compound	space group	method	predicted band gap [eV]
V2I4O13	P212121	ML-DD-r2SCANH with spin-orbit coupling	3.58
Li₂AgScBr₆	P3m1	an ML model of an optimally tuned hybrid with spin-orbit coupling	5.04
Y₃FeO₆	Cmc2₁	ML-HSE06	4.21
C₉H₁₁Cu₂N₁₅	P1̄	ML-HSE06	2.94